Machine-learning estimates, not calculations

formula, method, remark, W_sep [J/m2]
Pm-3m HoHg(111) on I4/mcm CoSn2(110), ML-predicted r²SCAN+rVV10, -, 2.81
P63/mmc Ru(10-10) on P63/mmc Hf2S(0001), ML-predicted r²SCAN+rVV10, -, 5.5
film of LaRu2(100) on Co2MnGa(110), ML-predicted r²SCAN+rVV10, -, 3.56
film of monoclinic MoO2(100) on RbAgO(110), ML-predicted r²SCAN+rVV10, this method failed a lab check: work of separation, 1.13
film of HfO2(001) (Pbca) on BeS(100), ML-predicted r²SCAN+rVV10, -, 1.59
film of SrTl(100) on SrPd5(10-10), ML-predicted r²SCAN+rVV10, -, 2.85
Im-3m Ir3Ge7(100) on Pnnm PtGe2(110), ML-predicted r²SCAN+rVV10, -, 1.97
Fm-3m ZrC(100) on P63/mmc MnSb(10-11), ML-predicted r²SCAN+rVV10, -, 1.86
Pm-3m ScPt3(100) on P63/mmc Mg(0001), ML-predicted r²SCAN+rVV10, -, 3.84
film of AuSn(10-10) on Cr3C(010), ML-predicted r²SCAN+rVV10, -, 3.41
Im-3m Ta(111) on P6/mmm TiB2(10-12), ML-predicted r²SCAN+rVV10, -, 5.27
film of NiSi2(110) on NiB(111), ML-predicted r²SCAN+rVV10, -, 2.56
I-42d AgAlS2(101) on P3121 Se(10-10), ML-predicted r²SCAN+rVV10, -, 0.42
film of FePt(101) on Pd3Sn(110), ML-predicted r²SCAN+rVV10, -, 2.86
film of Pd2Ge(10-10) on tetragonal ZrO2(100), ML-predicted r²SCAN+rVV10, this method failed a lab check: work of separation, 1.21
film of BiCuS2(100) on MoO3(100), ML-predicted r²SCAN+rVV10, -, 0.45
I41/amd ScVO4(101) on Cmc21 Si2N2O(110), ML-predicted r²SCAN+rVV10, -, 1.63
film of Zr5Te4(110) on Ca(110), ML-predicted r²SCAN+rVV10, -, 1.06
R-3m Bi(0001) on P63/mmc Ta3AlC2(0001), ML-predicted r²SCAN+rVV10, -, 1.43
film of FeAl3Si2(001) on OsP2(101), ML-predicted r²SCAN+rVV10, this method failed a lab check: work of separation, 3.13
film of Sc(0001) on BaF2(110), ML-predicted r²SCAN+rVV10, this method failed a lab check: a work of adhesion's change between two substrates, 0.87
film of Ag2SO4(011) on NaCl(100), ML-predicted r²SCAN+rVV10, -, 0.55
film of PmPo(100) on TiAl3(101), ML-predicted r²SCAN+rVV10, -, 1.63
film of Hf3Ge2(100) on WN(0001), ML-predicted r²SCAN+rVV10, -, 4.41
film of LuIr2(110) on Ti3SiC2(0001), ML-predicted r²SCAN+rVV10, -, 5.49
film of TaB2(10-11) on TaN(10-10) (P-62m), ML-predicted r²SCAN+rVV10, -, 3.19
film of LaRh(111) on Mo2B(211), ML-predicted r²SCAN+rVV10, -, 3
film of LuPd(110) on PtSi(101), ML-predicted r²SCAN+rVV10, -, 3.04
film of HfRu(100) on AgCuS(100), ML-predicted r²SCAN+rVV10, this method failed a lab check: work of separation, 2.98
film of NiSi3P4(102) on ferroelectric orthorhombic ZrO2(100), ML-predicted r²SCAN+rVV10, -, 1.05
film of CoGe(110) on Zr2InN(0001), ML-predicted r²SCAN+rVV10, -, 4.36
film of ZrRu(100) on Ni3Se2(10-11), ML-predicted r²SCAN+rVV10, -, 3.06